Values estimated by a neural network.

Formula  Space group  Case  Method  Result
cubic MgAl2O4(110)/cubic Ge(110), fit 2  -  -  ML-r2SCAN+rVV10 with HSE06 band edges  valence band offset (MgAl2O4 relative to Ge) -4.5 eV
SrYScTe4 (013) surface  Pnma  from the bulk band edges  ML-r²SCAN  IP 4.9 eV
Pa2GeSi5  P4/mmm  -  ML-r²SCAN  estimated energy band gap 0.0 eV
film of Cu(111) on HfGeO4(001)  -  -  ML-r2SCAN+rVV10 with HSE06 band edges  n-type barrier height 1.8 eV